Surrogate-model predictions

zinc-blende CdTe, 1NN complex of F at a site normally held by Te with the I-on-Te substitution; ML-HSE06 (remark: shallow levels aren't counted); transition level above valence band (+2/0) 1.14 eV
bixbyite Y2O3, +3 state of interstitial Ti atoms; ML-estimated r2SCAN; rate-limiting migration barrier 1.96 eV
AlAs, mobile interstitial B with charge +3, zinc-blende; estimated r2SCAN; hopping barrier for long-range diffusion 0.79 eV
quartz-type GeO2, complex of Ca substituting for Ge and substitutional Ti on the Ge sublattice; ML-predicted HSE06; binding energy for E_F pinned at the host's own trapped hole's level 0.43 eV
θ-Al2O3 (C2/m), Al_i-Cr_i pair; ML-HSE06; binding energy at E_F = the conduction band's bottom 1.77 eV
InGaZnO4 (P2/m), Lu substituting for Zn next to a S atom occupying an O site, an ordered alloy; estimated HSE06; binding energy when E_F lies at the conduction band's bottom -0.11 eV
4H-SiC, first-neighbour pair formed by the Al_Si substitutional defect and Pd at a site normally held by Si; ML-estimated HSE06; association energy for Al_Si(-1) + Pd_Si(-2) → Al_Si–Pd_Si(-3) -0.83 eV
monoclinic Ga2O3, Ba-on-Ga substitution immediately neighbouring an extra Li atom between lattice sites; ML-predicted HSE06 (remark: shallow levels aren't counted); thermodynamic charge transition level (+1/0) from the valence band 0.95 eV
diamond cubic Si, B atom occupying a Si site paired with Ga substituting for Si; ML-HSE06; binding energy in the neutral charge state 0.2 eV
α-quartz SiO2, Cu_i defect paired with the Be_Si substitutional defect at nearest-neighbour distance; ML-estimated HSE06 (remark: shallow levels aren't counted); +1/0 charge-state transition energy above the VBM 2.24 eV
rock-salt MgO, first-neighbour pair formed by Li substituting for Mg and Zn on the Mg sublattice; surrogate HSE06; binding energy (positive if they attract) (between neutral defects) 1.14 eV
bulk hexagonal BN, substitutional bromine on the nitrogen sublattice paired with calcium at a boron site; estimated HSE06; binding energy of the pair in charge state +3 0.8 eV
monoclinic HfO2 (P21/c), one C atom in place of a host Hf atom immediately neighbouring Be at a site normally held by Hf; estimated HSE06 (remark: shallow levels aren't counted); distance of the +3/+2 level below the conduction band 5.34 eV
La2O3 (P-3m1), Se_int in the +4 charge state, hexagonal; surrogate r2SCAN; long-range migration barrier 2.02 eV
In0.5Ga0.5As, with In and Ga in alternate (001) planes (the real alloy is mostly random), one F atom in an interstitial position paired with a vacancy left by a missing Ga atom at nearest-neighbour distance; surrogate HSE06 (remark: shallow levels aren't counted); energy of the 0/-1 transition above the valence band top 0.3 eV
zincite (ZnO), substitutional chlorine on the oxygen sublattice paired with an extra, interstitial iron atom; ML-estimated HSE06; complex binding energy, Cl_O(+1) + Fe_i(0) → Cl_O–Fe_i(+1) -0.14 eV
wurtzite GaN, nearest-neighbor pair of interstitial Be and Cu replacing a Ga atom; ML-HSE06; binding energy (positive if they attract) (Fermi level at the conduction band's bottom) 3.05 eV
cuprite cuprous oxide, diffusion of interstitial vanadium, charge state +3; estimated HSE06; migration barrier 0.8 eV
wurtzite BeO, C(O) diffusing via V(O), q = +2; ML-predicted HSE06; activation energy for migration 2.87 eV
anatase TiO2, nearest-neighbor pair of Li in place of one Ti atom and an As_O substitution; estimated HSE06 (remark: shallow levels aren't counted); E(+2/0) − E_VBM 2.79 eV
zinc-blende GaAs, complex of P occupying one Ga site and an extra Cr atom between lattice sites at nearest-neighbour separation; ML-predicted HSE06; pair binding energy (P_Ga(0) + Cr_i(+1) → P_Ga–Cr_i(+1)) 0.9 eV
rhombohedral YOF, mobile interstitial Cr carrying total charge 0; ML-estimated HSE06; activation energy for migration 1.63 eV
monoclinic ZrO2 (P21/c), nearest-neighbour configuration of the Sn-on-Zr substitution and Mg substituting for Zr; surrogate HSE06; charge-conserving binding energy for Mg_Zr(-2) + Sn_Zr(0) → Mg_Zr–Sn_Zr(-2) 0.12 eV
rutile SnO2, In atom occupying a Sn site paired with a Co atom at an interstitial site; estimated HSE06 (remark: shallow levels aren't counted); transition level above valence band (+1/0) 2.58 eV
wurtzite AlN, Fe_Al-Sc_Al pair; ML-HSE06; binding energy of the complex formed via Fe_Al(+1) + Sc_Al(0) → Fe_Al–Sc_Al(+1) 0.12 eV
bixbyite In2O3, H_i interstitial beside a Fe_In substitution; ML-predicted HSE06 (remark: shallow levels aren't counted); ε(+2/+1) − E_V 0.2 eV
zinc-blende ZnSe (F-43m), nearest-neighbor pair of a F_i interstitial and substitutional F on the Se sublattice; ML-predicted HSE06; binding energy in the neutral charge state 3.42 eV
2H-MoS2 (P63/mmc), single Al atom replacing Mo and a single Li interstitial on neighbouring sites; ML-estimated HSE06; binding energy (attraction positive) for Al_Mo(-2) + Li_i(+1) → Al_Mo–Li_i(-1) 0.98 eV
Ge-I, first-neighbour pair formed by one H atom in an interstitial position and Zn on the Ge sublattice; ML-predicted HSE06; binding energy (positive if they attract) (Fermi level at the conduction band's bottom) 0.5 eV
alpha-SnO, substitutional B on the Sn site next to Sr at a site normally held by Sn; estimated HSE06 (remark: shallow levels aren't counted); (+1/0) level measured from the valence band maximum 0.42 eV
sinoite (Si2N2O), P on Si's site next to interstitial Cu; estimated HSE06; complex binding energy for total charge -2 1.51 eV
2H-WSe2 (P63/mmc), Ga_W-H_i complex; estimated HSE06; complex binding energy for total charge 0 0.7 eV